Neither calculated nor measured, every value below is a machine-learned model's estimate of what the named method would find. Some random noise has been added.

We consider the Zn-on-Si substitution adjacent to the Sc_Ge substitutional defect in SiGe (F-43m), for which the surrogate HSE06 pair binding energy (energy of the isolated neutral defects minus that of the neutral pair) is 1.5 eV.
Note that the surrogate r2SCAN segregation energy (dopant energy at the best interface site minus that inside the semiconductor) for the amorphous Ga0.9Al0.1O1.5/Si(001) heterointerface hosting interstitial Au (remark: an idealized interface; a learned potential made the glass) is -1.4 eV.
For the S interstitial at the Si(001) face beneath a layer of TaB2 (remark: an idealized interface), the bulk-to-interface segregation energy at the surrogate r2SCAN level of theory is -3.1 eV.
Entry for silicon containing Zr at an interstitial site attached to a vacant site bordered by one Zn in substitutional positions: surrogate HSE06 neutral-interstitial binding energy = 3.01 eV.
The surrogate HSE06 number for the defect-pair binding energy (all species neutral, positive for attraction) of C at an interstitial site with an interstitial Ag atom as its nearest neighbour in bulk 2H-WSe2 is 1.0 eV.
For P occupying one Sc site as a nearest neighbour of a vacancy left by a missing O atom in Sc2O3, surrogate HSE06 gives the binding energy (drop in energy from two distant neutral defects to one neutral pair) as about 0.67 eV.
Evaluating the work of separation (relaxed, with the impurity staying on whichever surface gives the lower energy) for the Ru(0001)-on-γ-LiAlO2-type LiAlO2(100) interface carrying an amount of Cl equivalent to 0.13 ML (remark: not checked against measurements) with surrogate r2SCAN gives 0.1 J/m².
The work of separation after relaxation that surrogate r2SCAN assigns to an overlayer of Sn(100) on Pd2Si(11-21) (Fe2P structure) with a sheet density of 1.1e15 N atoms per cm² at the buried interface (remark: not checked against measurements) is 0.5 J/m2.
For reference, the surrogate HSE06 defect-defect binding energy for an empty N lattice site immediately neighbouring a single Ru atom replacing B in bulk hexagonal BN (remark: all defects neutral) is 4.35 eV.
The short answer is that the surrogate r2SCAN relaxed adhesion energy (work per area to split the interface, minimized over which surface keeps the impurity) for the Sb(0001)-on-CuAl2-type Ta2Si(101) interface carrying 14.3 F atoms per square nanometre (remark: not checked against measurements) is 0.15 J/m2.
According to surrogate r2SCAN+rVV10, the interfacial work of separation (both surfaces relaxed, impurity retained by the one that binds it more strongly) for C49-type TiSi2(010) coated with Al(111), with 3.2e14 atoms/cm² of H at the boundary (remark: this method has passed no lab check, and failed one on pairs that react) equals 2.3 J/m2.
Checked the surrogate HSE06 pair binding energy (neutral charge states, negative if unbound) for the Ti_Si substitutional defect in the first coordination shell of Zn occupying one Si site in Si and got about 1.3 eV.
In surrogate r2SCAN, the film-substrate work of separation (including relaxation, with the impurity remaining on the surface where it is more stable) associated with the Cu(111)/LiF(110) (rock salt structure) interface after the addition of an amount of Mn equivalent to 0.30 ML (remark: not checked against measurements) is 1.08 J/m².
Surrogate HSE06 | the nearest-neighbour configuration of substitutional Fe on the B site and the N monovacancy in BN (F-43m) (remark: all defects neutral) | defect-pair binding energy | 2.81 eV
The pairing energy (isolated neutral defects minus neutral pair, positive if bound) for C substituting for O and substitutional Bi on the O site on neighbouring sites in rutile SnO2, according to surrogate HSE06, is about 2.2 eV.
Surrogate HSE06 defect-pair binding energy (all species neutral, positive for attraction) for the first-neighbour pair formed by Bi occupying one Se site and a single Sb atom replacing Se in WSe2 (P63/mmc): 0.2 eV.
With exchange and correlation described by surrogate HSE06, the binding energy (neutral pair relative to its separate neutral parts, positive if bound) for the Ti_Ge substitutional defect and Pt on a host lattice site side by side in germanium is 1.2 eV.
The predicted defect-pair binding energy for Te on the O sublattice and Ta at a site normally held by Be in adjacent positions in the wurtzite BeO lattice (remark: all defects neutral), using surrogate HSE06, is 0.07 eV.
